# Learned estimates of DFT results for materials that may not exist (not simulated directly)

We ran ML-r2SCAN with HSE06 band edges on LaRu2 on 6H-SiC(000-1) (remark: this method failed a lab check) and found that its Schottky barrier to the conduction band is 1.27 eV.
When amorphous Al57Si29B14 oxide is calculated with ML-r2SCAN with HSE06's shift (remark: a learned potential made the glass; this method failed a lab check), the estimated Tauc gap is 6.28 eV.
When a film of zinc fluoride (100) on aluminum fluoride (01-12) is calculated with ML-r2SCAN+rVV10 with HSE06 band edges, the VBO (film − the substrate) is 0.78 eV.
We ran ML-hybrid DFT (HSE06) on Rb2Tc4O9 (P-3c1) and found that its estimated VBM–CBM gap is 2.75 eV.
We ran ML-DFT (r2SCAN) on K₅Sc₃F₁₄ (P4/mnc) (at T = 300 K) and found that its monoisotopic lattice thermal conductivity is 0.91 W/m-K.
We ran ML-r2SCAN+U on Y₄CuSi₃O₁₂ (P-1) (remark: without LO-TO splitting) and found that its highest phonon wavenumber at q = 0 (without LO–TO splitting) is 993 cm⁻¹.
We ran ML-DFT (r2SCAN) on melt-quenched amorphous Ga₀.₆₃Mg₀.₃₇Ox (remark: a learned potential made the glass) and found that its estimated gap with tail states is 3.22 eV.
When SrAu₂Zr₂ (Pnma) is calculated with ML-DFT-PBEsol, the E_form is -0.52 eV atom⁻¹.
We ran ML-DFT (r2SCAN) on Y₂Rh₃In₅ (Cmc2₁) and found that its shear modulus G is 28.2 GPa.
When the In₀.₅₆₂₅Al₀.₄₃₇₅As₀.₄₃₇₅Sb₀.₅₆₂₅/InAlP (93.75% In) interface (substrate: InAs(001)) is calculated with ML-HSE06 + spin-orbit coupling (remark: this method failed a lab check), the CBO (second layer − the first layer) is -0.33 eV.
We ran ML-hybrid DFT (HSE06) on ZnMnTeSe (R3m) and found that its high-frequency relative permittivity is 6.24.
When the β-Ga₂O₃(001)–Zr₃In interface is calculated with ML-r2SCAN with HSE06 band edges (remark: this method failed a lab check), the Schottky barrier to the conduction band is -0.09 eV.
When melt-quenched amorphous silicon calcium aluminum oxynitride (Si₀.₆₆Ca₀.₂Al₀.₁₄O₀.₇₉₄N₀.₆₂₄) is calculated with ML-r2SCAN with HSE06's shift (remark: a learned potential made the glass; this method failed a lab check), the estimated Tauc gap is 5.19 eV.
We ran ML-r2SCAN+rVV10 on NiMnSb(110) covered by Ni₃Sn₄(001) (remark: this method failed a lab check) and found that its work of separation is 2.08 J/m².
We ran ML-r2SCAN+rVV10 on MgMn₂CdSe₄ (P3m1) and found that its E_form is -0.99 eV atom⁻¹.
We ran ML-r2SCAN+rVV10 on the (10-15) surface of beryllium monosulfide (P6₃mc) and found that its specific surface energy is 0.94 J/m².
We ran an ML model of a learned potential on melt-quenched amorphous Al₀.₅₇Si₀.₃₈Ti₀.₀₅Ox and found that its mass per unit volume is 2.60 g/cm³.
When O in Cu at 700 K is calculated with ML-DFT (r2SCAN), the free energy of grain boundary segregation is -0.82 eV.
When Ba₉Sr₆Al₇P₁₇ (Cmce) is calculated with ML-r2SCAN+rVV10, the average electron effective mass is 0.90 m₀.
We ran ML-r2SCAN+rVV10 on RbLiLa₂Se₄ (P1) and found that its effective hole mass is 1.66 m₀.
When Al0.6875Ga0.3125As0.375P0.625/In0.4375Ga0.5625As on GaAs(001) is calculated with ML-HSE06 + spin-orbit coupling (remark: this method failed a lab check), the VBO (first layer − the second layer) is -0.74 eV.
We ran ML-DFT-PBEsol on Nd4Th8B6C15 (Amm2) and found that its shear modulus G is 77 GPa.
We ran ML-DFT (r2SCAN) on the dilute limit of Pt doping in iridium (Fm-3m) and found that its heat of solution ΔH_sol from the pure element is 0.26 eV.
We ran ML-DFT (r2SCAN) on Zr₆Pd₂Zn (I4/mmm) and found that its estimated VBM–CBM gap is 0.00 eV.